To the reader: each result here is what a machine-learned model estimates the named functional would give, not a calculation or measurement. Some random noise has been added.

For the work of adhesion (energy per area to part the interface into relaxed surfaces, leaving the impurity where the energy is lower) for Ca(111) on ScB₂(101̄1) (aluminium diboride structure) with 10.3 atoms of S per square nanometre trapped beneath the film (remark: not checked against measurements), the estimated r2SCAN value is 0.8 J m⁻².
What does estimated r2SCAN give for the segregation energy (energy change on moving the dopant from inside the semiconductor to its most stable interface site) of an extra Mo atom between lattice sites placed at the amorphous Al₀.₆Ti₀.₄O₁.₇-on-Si(100) interface (remark: an idealized interface; a learned potential made the glass)? -0.03 eV.
The value we adopt for the estimated HSE06 neutral-pair binding energy of a vacancy left by a missing W atom with the Pd-on-W substitution as its nearest neighbour in monolayer WS₂ is about 0.7 eV.
For reference, the estimated r2SCAN dopant segregation energy (positive if the dopant prefers the semiconductor interior to every interface site) for an interstitial Ag atom at the interface of Ca₅Ge₃ on Si(110) (remark: an idealized interface) is -2.77 eV.
Estimated r2SCAN | the YGe/SiGe(100) heterointerface hosting Mn at an interstitial site (remark: an idealized interface) | energy of segregation (dopant at the optimal interface site minus dopant in the semiconductor) | -1.4 eV
If you need the segregation energy per atom (most stable interface position minus a position inside the semiconductor) for interstitial Zn at the interface of La on Si(111) (remark: an idealized interface), estimated r2SCAN gives about -2.7 eV.
[estimated r2SCAN+rVV10] The work of separation for the Ir(111)/RuO₂(101) (rutile structure) junction incorporating 1.0e15 atoms/cm² of Al (remark: this method has passed no lab check, and failed one on pairs that react) is 4.12 J m⁻².
Checked the estimated HSE06 pair binding energy (neutral pair from neutral constituents, energy cost of separating the pair) for the $\mathrm{H_{As}}$-$\mathrm{Mg_{Al}}$ associate in zincblende AlAs (F$\bar{4}$3m) and got 1.3 eV.
